ML estimates for known or invented materials (not first-principles results).

With ML-r2SCAN+D3, we obtain for Si19As14Sb27S40 glass (remark: a learned potential made the glass) an energy of formation of -0.30 eV/atom.

Calculations on Ge44Sb36Te12S8 glass with ML-r2SCAN+D3 (remark: a learned potential made the glass) yield an energy of formation of 0.02 eV/atom.

Calculations on Ga12Ge24As4Te30Se30 glass with ML-r2SCAN+D3 (remark: a learned potential made the glass) yield an energy of formation of -0.16 eV/atom.

Calculations on (SiO2)0.832(Y2O3)0.081(TiO2)0.086 glass with ML-r²SCAN (remark: a learned potential made the glass) yield an energy of formation of -3.05 eV/atom.

Calculations on (Al2O3)0.369(SiO2)0.582(Sc2O3)0.05 glass with ML-r²SCAN (remark: a learned potential made the glass) yield an energy of formation of -3.06 eV/atom.

Calculations on amorphous Mg47La28Si25 oxide with ML-r²SCAN (remark: a learned potential made the glass) yield an energy of formation of -3.18 eV/atom.

With ML-r2SCAN+D3, we obtain for amorphous Ge42As14Se26S18 (remark: a learned potential made the glass) an energy of formation of -0.09 eV/atom.

Calculations on Ge14As30Te56 glass with ML-r2SCAN+D3 (remark: a learned potential made the glass) yield an energy of formation of 0.10 eV/atom.

With ML-r²SCAN, we obtain for Si0.73Ti0.22Sc0.05O1.093N0.588 glass (remark: a learned potential made the glass) an energy of formation of -2.24 eV/atom.

With ML-r²SCAN, we obtain for amorphous Y50Si30Mg20 oxide (remark: a learned potential made the glass) an energy of formation of -3.39 eV/atom.

Calculations on amorphous As17Ge12Si11Se46Te14 with ML-r2SCAN+D3 (remark: a learned potential made the glass) yield an energy of formation of -0.14 eV/atom.

With ML-r2SCAN+D3, we obtain for Si18Te66Se16 glass (remark: a learned potential made the glass) an energy of formation of -0.02 eV/atom.